Estimated by a model fitted to DFT

Compound, Theory, Interface separation energy [J/m^2]
I4/mcm ditungsten boride (211)/Cmcm hafnium disilicide (001) junction, ML-predicted r2SCAN+rVV10, 4.2